Values estimated by a neural network for possibly hypothetical materials.

ML-r²SCAN run on In4FeSc2Ge2 in C2/m, No. 12 finished: bulk modulus K = 68 GPa
ML-r2SCAN+rVV10 with HSE06 band edges run on copper aluminum oxide (01−12) with a thallium(0001) overlayer finished: Schottky barrier height for electrons = 1.2 eV
ML-r2SCAN with HSE06 band edges run on CuAgY2O4 in C2/m, No. 12, Cu interstitial (Cu_i), defect formation energy minimized over growth conditions (remark: further charges may be stable) finished: formation energy with the Fermi level at midgap = 1.8 eV
an ML model of a learned potential run on a-Ga–As–S (15 at.% Ga, 9 at.% As and 76 at.% S) finished: density = 2.6 g/cm3
ML-r²SCAN run on InCsS2 in I-42d, No. 122 finished: ε_elec from r2SCAN = 4.2
ML-r2SCAN+rVV10 run on Li(110) on B-ended MgB2(0001) (aluminium diboride structure) (remark: this method failed a lab check) finished: work of separation W_sep = 3.9 J m⁻²
ML-r²SCAN run on In3Si4Ni5Te2Rh6C5 in Amm2, No. 38 finished: estimated band gap Eg = 0.0 eV
ML-r2SCAN+rVV10 with HSE06 band edges run on film of cubic FeCo(110) on orthorhombic AlInN2(110) [wurtzite (10-10)] (remark: this method failed a lab check) finished: Schottky barrier height for electrons = 0.4 eV
ML-r2SCAN and r2SCAN+rVV10 run on rubidium tetraiodozincate in Pnma, No. 62 finished: static dielectric constant κ = 7
ML-r2SCAN with HSE06 band edges run on rhodium silicide/diamond(111) interface (remark: this method failed a lab check) finished: Schottky barrier height for electrons = 4.5 eV
ML-r²SCAN run on amorphous P80B11Hf9 (remark: a learned potential made the glass; the modulus is about 15% above a fully relaxed glass's) finished: Young modulus = 67 GPa
ML-PBEsol + SOC run on La3P2S in P-3m1, No. 164 finished: electrical resistivity at 300 K = 19 uOhm cm
ML-r2SCAN+rVV10 with HSE06 band edges run on HfSiS/1L-BiOCl (remark: this method failed a lab check) finished: Schottky barrier height for electrons = 0.1 eV
ML-r²SCAN run on AlMn2CuSe4(102) surface in I-4, No. 82 finished: surface energy γ = 0.5 J m⁻²
ML-HSE run on Sr2Si5N8 in Pmn21, No. 31, Sr vacancy (V_Sr) (remark: further charges may be stable) finished: (-1/0) acceptor level above the valence band = 0.5 eV
ML-DD-r2SCANH with spin-orbit coupling run on Al5GaN2As4 in P21, No. 4 finished: estimated band gap Eg = 2.2 eV
ML-r²SCAN run on Au3CoY2Sr2 in P-4m2, No. 115 finished: ħω_p = 3.0 eV
ML-r2SCAN+rVV10 run on a-Ge-Al-Ti-O-N (cation ratio Ge:Al:Ti = 62:26:12, N/(N+O) = 0.41) (remark: a learned potential made the glass) finished: density = 4.2 g/cm3
ML-r2SCAN+rVV10 run on Sn2MgSrSe4 in P2/m, No. 10 finished: hole mass = 0.31 m_e
ML-r2SCAN+rVV10 run on a-BaHfOx (Ba:Hf = 96:4) (remark: a learned potential made the glass) finished: E_form = -2.8 eV per atom
ML-r²SCAN run on HfGaScO5 in P21/m, No. 11 finished: hole mass = 2.6 m_e
ML-r2SCAN+rVV10 run on La2GeI2 (2L) (remark: this method failed a lab check) finished: ideal work of separation = 0.20 J m⁻²
ML-r2SCAN+U, with HSE06's ε∞ run on CrHo2O5 in C2/c, No. 15 finished: static dielectric constant κ = 15
ML-r2SCAN+rVV10 with HSE06 band edges run on film of cubic ceria(111) on trigonal magnesium iodide (0001) finished: ΔEv (CeO2 relative to MgI2) = -0.3 eV
ML-HSE run on LaTaP2O12S in Cc, No. 9 finished: estimated band gap Eg = 4.9 eV
ML-r²SCAN run on hafnium/cadmium sulfide (0001) interface finished: interface energy E_int = -1.3 J m⁻²
ML-r²SCAN run on C30H38O6 in P-1, No. 2 finished: effective mass of electrons = 9 m_e
ML-r2SCAN with HSE06 band edges run on zirconia in Pbca, No. 61, Cr dopant on a Zr site (Cr_Zr) (remark: further charges may be stable) finished: (0/+1) donor level above the valence band = 1.4 eV
ML-r2SCAN+rVV10 run on TiAl-terminated Ti3AlN(111) with a bismuth(0001) overlayer (remark: this method failed a lab check) finished: work of separation W_sep = 1.6 J m⁻²
ML-r2SCAN+rVV10 run on a-Si-Al-O-N (cation ratio Si:Al = 96:4, N/(N+O) = 0.9) (remark: a learned potential made the glass) finished: E_form = -1.2 eV per atom
ML-r²SCAN run on a-Si-Sc-Y-O-N (cation ratio Si:Sc:Y = 71:23:6, N/(N+O) = 0.06) (remark: a learned potential made the glass) finished: E_form = -3.0 eV per atom
ML-r²SCAN run on Pb3AsF3(10-10) surface in P3m1, No. 156, from the bulk band edges finished: ionization potential = 4.1 eV